Machine-learning estimates, not calculations

When rock-salt InTe(100) grown on hexagonal ScB2(11-20) is calculated with surrogate r²SCAN+rVV10, the work of separation is 1.61 J m-2.
We ran surrogate r²SCAN+rVV10 on P-6m2 TaN(10-11) on P-3m1 SrZn2As2(0001) (remark: this method failed a lab check: work of separation) and found that its work of separation is 2.36 J m-2.